Estimated by a model fitted to DFT

{"formula": "baddeleyite-type HfO2", "case": "Re–vacancy complex (Re_{Hf}–V_{Hf})", "xc": "estimated HSE", "binding energy (positive if they attract) (Fermi level at mid-gap) [eV]": 2.25}
{"formula": "4H-SiC", "sg": "P6_3mc", "case": "substitutional Al on the Si site neighboring vanadium in an interstitial position", "xc": "ML-predicted HSE", "binding energy (positive if they attract) (Fermi level at the valence band's top) [eV]": 1.69}